Estimates, from a fitted model

ML-estimated highest optical mode frequency [cm⁻¹]:
Te₂PdI, 190
Na₆Y₂Sb₂Se₁₁, 229
Ce₄FeSb₂S₁₀, 355
Rb₂ReH₉, 2013
Nd4AgAu, 129
Cs3KZnB3F15, 1016
Mg0.73Al0.27B2 (P6/mmm), 842
Br₂O₅, 895